Estimates, from a fitted model

For each compound: ML-estimated fundamental gap [eV]; ML-estimated enthalpy of formation [eV atom⁻¹]; ML-estimated Debye temperature θ_D [kelvins]; ML-estimated average volume per atom [Å³/atom]
Rb₃B₆BrO₁₀ is 6.43 -2.6 419 13.92
PbSb₀.₃B₀.₇F₇ is 4.24 -2.4 197 14.61
hexagonal BaAl₁.₉Mn₀.₁O₄ (P6₃) is 4.95 -3.4 421 15.15
Cu₂CaBa₂KO₇ is 1.20 -2.0 356 14.97
SnZn₂Se₄ is 1.77 -0.66 227 25.4
CdLiPSe₄ is 2.46 -0.61 201 24.9
K₂GeAs₂S₆ is 2.13 -0.68 212 25.7
Sr3Mg4Zn3Sn5Se20 is 1.99 -1.0 208 27.1
Rb2Hg3SeI3Br9 is 2.56 -0.79 104 35.5
HfBr0.1I3.9O12 is 4.13 -0.9 238 15.50
rhombohedral AgCd₄P₃ (R3̄m) is 0.92 -0.20 228 21.4
hexagonal MnBHO₃ (P6̄) is 4.59 -2.1 504 9.71
AgI₀.₉Cl₀.₁ is 2.48 -0.32 104 31.7
CsPbCl₂.₆Br₀.₄ is 2.84 -1.6 144 35.1
Pd₃Ce₂S₃Cl₂O₅ is 1.88 -1.8 245 18.23
Rb0.3K0.7InAs2O7 is 4.04 -1.7 345 14.96
Pt₀.₉₆Pd₀.₀₄Se₂ is 0.92 -0.36 205 20.4
MnC₂O₂N₂ is 4.59 -0.76 344 13.02
Sn0.73Co0.27S2 is 1.51 -0.48 270 21.1
TiH₁₈S₂O₁₇ is 4.63 -1.3 352 9.35
Ga0.85Cu1.15Se2.01 is 1.45 -0.53 252 21.6
SmNbO₃.₄S₀.₆ is 2.86 -3.2 388 14.42
MnK₂Ge₃Se₈ is 2.01 -0.71 172 28.4
Cu₂GeSe₁.₈₅S₁.₁₅ is 1.19 -0.33 269 20.4